Estimates for ideal, clean interfaces

Calculations on cubic PaAs(100) on a cubic gold(111) substrate with estimated r2SCAN+rVV10 yield a work of separation (WoS) of 2.04 J/m2.
With estimated r2SCAN+rVV10, we obtain for rhombohedral Bi4Se3(0001) on a cubic cobalt(110) substrate a work of separation (WoS) of 1.99 J/m2.
With estimated r2SCAN+rVV10, we obtain for orthorhombic gallium(001) on a cubic SrPd2(100) substrate a work of separation (WoS) of 2.5 J/m2.
Calculations on tetragonal platinum manganese (110) on a tetragonal TiAlN2(110) [rock salt (100)] substrate with estimated r2SCAN+rVV10 yield a work of separation (WoS) of 2.04 J/m2.
With estimated r2SCAN+rVV10, we obtain for rhombohedral barium orthovanadate (0001) on an orthorhombic calcium metaniobate (100) substrate a work of separation (WoS) of 1.42 J/m2.
Calculations on orthorhombic Zr2Se(010) on a rhombohedral bismuth triiodide (0001) substrate with estimated r2SCAN+rVV10 (remark: this method failed a lab check: work of separation) yield a work of separation (WoS) of 1.33 J/m2.
With estimated r2SCAN+rVV10, we obtain for rhombohedral LiPb(01-12) on a cubic manganese sulfide (100) substrate (remark: this method failed a lab check: work of separation) a work of separation (WoS) of 0.77 J/m2.
Calculations on cubic NdMg2(110) on a tetragonal Nb5Te4(110) substrate with estimated r2SCAN+rVV10 yield a work of separation (WoS) of 1.41 J/m2.
Calculations on hexagonal vanadium diboride (10-11) on a cubic triiron aluminide (110) substrate with estimated r2SCAN+rVV10 yield a work of separation (WoS) of 4.63 J/m2.
Calculations on cubic Ta3Al2C(110) on a cubic lithium(100) substrate with estimated r2SCAN+rVV10 yield a work of separation (WoS) of 2.24 J/m2.
With estimated r2SCAN+rVV10, we obtain for cubic silver(110) on an orthorhombic dicobalt silicide (100) substrate a work of separation (WoS) of 2.39 J/m2.
Calculations on orthorhombic AgCd2GaS4(100) on a hexagonal cadmium selenide (10-10) substrate with estimated r2SCAN+rVV10 yield a work of separation (WoS) of 0.47 J/m2.